Estimates, from a fitted model

> what's the room-temperature ML-estimated melting point of Se2S?
454 K
Cu3NbS3.71Se0.29 is described by an ML-estimated band gap energy of 2.39 electronvolts.
Exercise 4. Use the fact that the ML-estimated volume per atom of O24H24F6VS16 is 12.27 Å³.
pretty sure the ML-estimated ΔH_f of GeMo2 is -0.16 eV/atom
hexagonal AlAgSn (P-62m, No. 189) / ML-estimated elastic stiffness constant C12 / 68 GPa
As a reference point, Cs3CuI2Cl3 has an ML-estimated enthalpy of formation ΔH_f of -1.65 eV per atom.
cubic Mn3In2Si3O12 (Ia-3d, No. 230) (RT): ML-estimated lattice parameter a = 13.29 Å
A: NbTiSc has an ML-estimated Debye temperature θ_D of 250 kelvins.
K3Cr3Cd3Ge2S13 has a room-temperature ML-estimated band-gap energy of 1.93 eV.
entry: Hf3As2 | ML-estimated resistivity | 3636 μΩ cm
Inset: Si0.084O0.891Sn0.0125Ge0.0125; ML-estimated direct gap = 3.05 electronvolts.
Thanks — so K4InAgS4 has an ML-estimated elastic constant C33 of 58 gigapascals, right?
Assume the ML-estimated formation energy of Fe9Ga8Ni12 is -0.20 eV/atom.
Ba1.88Sr0.12YNbCe0.016O6.032 is characterized by an ML-estimated ε_0 of 49.4.
What's the ML-estimated bulk modulus of Lu2SnO5? It's 190 gigapascals.
The room-temperature ML-estimated Poisson's ratio σ for TaC0.396Ge0.594 is approximately 0.31.